Wherever a method is named below, the value is a machine-learned estimate of what it would give, not a calculation or measurement. Some random noise has been added.

With the estimated r2SCAN+rVV10 functional, the work of separation (relaxed separated slabs minus the joined interface, per unit area, with the impurity on its preferred side) for Au(001) bonded to CuAl2-type Ni₂B(112) with 1.3e15 atoms/cm² of nitrogen in between (remark: this method has passed no lab check, and failed one on pairs that react) works out to about 0.7 J/m2.
The estimated r2SCAN+rVV10 number for the impurity-modified work of separation of an interface holding manganese at 2.50 monolayer coverage between K(110) and Ti-terminated 211 MAX-type Ti₂AlN(0001) (remark: this method has passed no lab check, and failed one on pairs that react) is about 1.4 J/m2.
This section concerns CoAl(110) in contact with TaN(112̄0) (ε-TaN type) across an interface containing oxygen at a dose of 7.7e14 cm^-2 (remark: this method has passed no lab check, and failed one on pairs that react), whose relaxed work of separation (impurity left on the energetically preferred surface) in estimated r2SCAN+rVV10 is about 1.3 J/m2.
The value we adopt for the estimated r2SCAN+rVV10 relaxed separation work (lower of the values for leaving the impurity on the film or on the substrate) of Sn(100) in contact with rock salt-type VN(001) across an interface containing phosphorus at a coverage of 1.00 ML (remark: this method has passed no lab check, and failed one on pairs that react) is about 0.83 J/m2.
When Ti(0001) on rhombohedral trifluoride-type AlF₃(101̄0) with chromium impurities at 5.0e14 cm⁻² trapped beneath the film (remark: this method failed a lab check: a work of adhesion's change between two substrates) is treated with estimated r2SCAN+rVV10, the work of separation is 1.45 J/m2.
System: the Au(111)/Mo-terminated A15-type Mo₃Si(001) junction incorporating 7.7 fluorine atoms per square nanometre (remark: not checked against measurements); functional: estimated r2SCAN; relaxed interfacial work of separation: about 0.22 J/m2.
The value we adopt for the estimated r2SCAN+rVV10 relaxed work of separation (cost per unit area of detaching the film, with the impurity on the more favourable face) of Ag(001) on rutile-type MgF₂(110) with oxygen at a dose of 3.0e14 cm^-2 where the two meet (remark: this method failed a lab check: a work of adhesion's change between two substrates) is 1.02 J/m2.
Estimated r2SCAN | Mo(110) deposited over 8.9 atoms/nm² of chlorine on TaN(112̄0) (ε-TaN type) (remark: not checked against measurements) | relaxed interfacial work of separation | about 0.00 J/m2
For the work of adhesion (energy per area to part the interface into relaxed surfaces, leaving the impurity where the energy is lower) of the interface between Ag(001) and anti-rutile-type Ti₂N(101) containing 4.1 atoms of hydrogen per square nanometre (remark: this method has passed no lab check, and failed one on pairs that react), estimated r2SCAN+rVV10 yields about 2.0 J/m2.
For a system consisting of the Re(0001)/TaN-terminated TaN(112̄1) (ε-TaN type) junction incorporating chlorine at an areal density of 12.4 nm^-2 (remark: this method has passed no lab check, and failed one on pairs that react), the estimated r2SCAN+rVV10 film-substrate work of separation (including relaxation, with the impurity remaining on the surface where it is more stable) is 2.22 J/m2.
For the Ga(010)/bixbyite-type Y₂O₃(110) stack with an amount of hydrogen equivalent to 1.12 ML between the layers (remark: this method failed a lab check: a work of adhesion's change between two substrates), the estimated r2SCAN+rVV10 relaxed work of separation (cost per unit area of detaching the film, with the impurity on the more favourable face) is 1.1 J/m2.
If you need the relaxed work of separation for Fe(110) in contact with rock salt-type HfC(001) across an interface containing silicon at an areal density of 6.7 nm^-2 (remark: this method has passed no lab check, and failed one on pairs that react), estimated r2SCAN+rVV10 gives 2.6 J/m2.
If you need the work of adhesion (energy per area to part the interface into relaxed surfaces, leaving the impurity where the energy is lower) for the Ce(001)/anti-CdI2-type Ta₂C(011̄2) junction incorporating oxygen at a dose of 4.4e14 cm^-2 (remark: this method has passed no lab check, and failed one on pairs that react), estimated r2SCAN+rVV10 gives about 3.0 J/m2.
At the estimated r2SCAN level, the relaxed interfacial work of separation for Cu(111) on Co2Si-type Ni₂Si(210) with carbon at 14.5 atoms per nm² where the two meet (remark: not checked against measurements) is 1.6 J/m2.
Next is Ag(001) in contact with W-terminated tungsten carbide-type WC(0001) across an interface containing nitrogen impurities at 6.8e14 cm⁻² (remark: this method has passed no lab check, and failed one on pairs that react), where estimated r2SCAN+rVV10 puts the interfacial work of separation at 1.86 J/m2.
The estimated r2SCAN+rVV10 result for the relaxed separation work (lower of the values for leaving the impurity on the film or on the substrate) of CuPd(110) on rhombohedral perovskite-type LaAlO₃(101̄4) with 9.9e14 nitrogen atoms per square centimetre between them (remark: this method failed a lab check: a work of adhesion's change between two substrates) is about 0.39 J/m2.
Estimated r2SCAN predicts the interfacial work of separation for the Pb(111)/scheelite-type CaMoO₄(112) boundary decorated with chlorine at a coverage of 1.36 ML (remark: not checked against measurements) to be 0.1 J/m2.
Question: For the Zr(0001)/FeB-type TiSi(110) interface with 1/3 ML of fluorine (remark: not checked against measurements), what is the work of separation in estimated r2SCAN? Answer: about 2.4 J/m2.
